Machine-learning estimates, not calculations

Calculations on the cubic PbSe(110)/cubic TbNiSb(100) interface with ML-estimated r2SCAN+rVV10 yield an interfacial work of separation of 1.23 J/m2.

Calculations on a film of In(101) on WB(112) with ML-estimated r2SCAN+rVV10 (remark: this method has passed no lab check, and failed one on pairs that react) yield an interfacial work of separation of 1.87 J/m2.